Machine-learning estimates, not calculations

- zirconium diboride (10-11)/nickel antimonide (10-10) interface: ML-estimated r2SCAN+rVV10 work of separation (WoS) 1.61 J/m2
- niobium(110)/scandium diboride (10−11) interface: ML-estimated r2SCAN+rVV10 (remark: this method has passed no lab check, and failed one on pairs that react) interfacial cleavage energy 3.46 J/m2
- Fm-3m Al(100) on R-3m Ba3V2O8(01-12): ML-estimated r2SCAN+rVV10 (remark: this method failed a lab check: work of separation) work of separation (WoS) 0.71 J/m2
- ruthenium dioxide (110)/Y3TaO7(110) interface: ML-estimated r2SCAN+rVV10 (remark: this method failed a lab check: work of separation) work of separation (WoS) 1.48 J/m2
- cubic carbon(110)/neodymium oxyselenide (0001) interface: ML-estimated r2SCAN+rVV10 work of separation (WoS) 1.66 J/m2
- NbIr3(100)/yttrium antimonide (100) interface: ML-estimated r2SCAN+rVV10 work of separation (WoS) 3.24 J/m2
- Nb(110) on Li2O(111) (antifluorite structure): ML-estimated r2SCAN+rVV10 (remark: this method failed a lab check: a work of adhesion's change between two substrates) interfacial cleavage energy 0.66 J/m2
- cobalt disilicide (110)/ditungsten boride (101) interface: ML-estimated r2SCAN+rVV10 work of separation (WoS) 4.45 J/m2
- P21/m Ir4Si5(100) on Pm-3m FeRh(111): ML-estimated r2SCAN+rVV10 work of separation (WoS) 3.61 J/m2
- terbium nitride (100)/silver bromide (100) interface: ML-estimated r2SCAN+rVV10 work of separation (WoS) 0.89 J/m2
- ZrRu(100)/CuMnAs(001) interface: ML-estimated r2SCAN+rVV10 work of separation (WoS) 3.81 J/m2
- Pnma YF3(010) on F-43m YNiBi(110): ML-estimated r2SCAN+rVV10 work of separation (WoS) 0.73 J/m2
- strontium hafnate (010)/strontium sulfide (100) interface: ML-estimated r2SCAN+rVV10 work of separation (WoS) 1.82 J/m2
- tantalum diarsenide (10-1)/SrSn(010) interface: ML-estimated r2SCAN+rVV10 work of separation (WoS) 1.11 J/m2
- titanium(0001)/magnesium diboride (10−11) interface: ML-estimated r2SCAN+rVV10 (remark: this method has passed no lab check, and failed one on pairs that react) interfacial cleavage energy 3.98 J/m2
- hexagonal niobium nitride (10-10)/tantalum arsenide (101) interface: ML-estimated r2SCAN+rVV10 work of separation (WoS) 2.12 J/m2